## Ag2HgGeS3Se (Cm), (001) surface
ML-r²SCAN results
ΔE_H2O* (r2SCAN): -0.42 eV

## Mo2Rh (Cmcm, #63), (010) surface
ML-RPBE results
energy of hydrogen adsorption with the revised Perdew–Burke–Ernzerhof (RPBE) functional: -0.55 eV